ML estimates

We ran ML-DFT-HSE06 on Al2 Pt2 Sc1 Si3 Sr2 [Imm2] and found that its estimated bandgap energy is 0.00 eV.

When H10C17N5O3F5 [P21] is calculated with ML-DFT-HSE06, the estimated bandgap energy is 3.48 eV.

When La4 S1 Si1 Te2 [P2/m] is calculated with ML-DFT-HSE06, the estimated bandgap energy is 0.00 eV.

When Cu4Pt13O27 [R-3m] is calculated with ML-DFT-HSE06, the estimated bandgap energy is 0.03 eV.

We ran ML-DD-r2SCANH with spin-orbit coupling on S4 Sn1 Sr2 [R-3m] and found that its estimated bandgap energy is 2.03 eV.

We ran ML-G0W0 with spin-orbit coupling on As1 Bi1 Ga1 P1 S8 [P1] and found that its estimated bandgap energy is 2.74 eV.

When Ho1 S2 [I4/mcm] is calculated with ML-DFT-HSE06 (remark: 4f levels left out), the estimated bandgap energy is 0.82 eV.

When Ca1 Mg4 Te5 [I-4] is calculated with ML-DFT-HSE06, the estimated bandgap energy is 3.42 eV.

When Cl2 La2 O7 Sb2 [C2/m] is calculated with ML-DFT-HSE06, the estimated bandgap energy is 3.58 eV.

We ran ML-DFT-HSE06 on Al1 S4 Sb7 Se8 [Ama2] and found that its estimated bandgap energy is 1.55 eV.

When Tl3OCl [Pm-3m] is calculated with ML-DFT-HSE06, the estimated bandgap energy is 1.23 eV.

We ran ML-DFT-HSE06 on Ag4 Mg1 Sb2 [R-3m] and found that its estimated bandgap energy is 0.00 eV.

When GaP3O6 [P-3m1] is calculated with ML-DFT-HSE06, the estimated bandgap energy is 4.52 eV.

We ran ML-DFT-HSE06 on O16 P4 W1 Y3 [P23] and found that its estimated bandgap energy is 3.27 eV.

When Be2 F5 N1 O1 [Fdd2] is calculated with ML-DFT-HSE06, the estimated bandgap energy is 5.04 eV.

When tristrontium magnesium disilicate [P-3m1] is calculated with ML-DFT-HSE06, the estimated bandgap energy is 6.68 eV.

When Br4 Cl8 Mn3 Zn3 [C2/c] is calculated with ML-GW (G0W0@HSE06), the estimated bandgap energy is 5.87 eV.

We ran ML-DFT-HSE06 on As1 Cd3 Cl3 [Pm] and found that its estimated bandgap energy is 1.81 eV.

We ran ML-DD-r2SCANH on barium sulfate [P-43n] and found that its estimated bandgap energy is 9.89 eV.

When Ca1 Cu1 Li2 N2 [R3m] is calculated with ML-DFT-HSE06, the estimated bandgap energy is 0.00 eV.

When ordered Ge0.5Sn0.5C [P-3m1] is calculated with ML-DD-r2SCANH, the estimated bandgap energy is 1.39 eV.

We ran ML-DFT-HSE06 on Ca2CN2Br [R-3m] and found that its estimated bandgap energy is 3.90 eV.

We ran ML-DFT-HSE06 on O9 Sr1 Ti1 W2 [P4/mbm] and found that its estimated bandgap energy is 2.97 eV.

We ran ML-DFT-HSE06 on O4 Pb1 Ti1 [I41md] and found that its estimated bandgap energy is 2.44 eV.

We ran ML-DFT-HSE06 on SrMn3N3 [P63/m] and found that its estimated bandgap energy is 0.07 eV.

When strontium nitride fluoride [R3m] is calculated with ML-DFT-HSE06, the estimated bandgap energy is 2.43 eV.

When La7 Mo7 O30 [R-3] is calculated with ML-DFT-HSE06, the estimated bandgap energy is 1.29 eV.

When Bi1 Cd8 F56 Ga7 K16 [C2/m] is calculated with ML-DFT-HSE06, the estimated bandgap energy is 5.67 eV.

When Cr2 O8 Ru1 Tl1 [P-3] is calculated with ML-DFT-HSE06, the estimated bandgap energy is 1.28 eV.

When K4Li3AgGe2Se8 [Fddd] is calculated with ML-DD-RSH-CAM with spin-orbit coupling, the estimated bandgap energy is 3.36 eV.

When Au4 Pd3 Zr1 [Immm] is calculated with ML-DFT-HSE06, the estimated bandgap energy is 0.00 eV.

We ran ML-DFT-HSE06 on Ba1 S2 Zn1 [C2/c] and found that its estimated bandgap energy is 3.42 eV.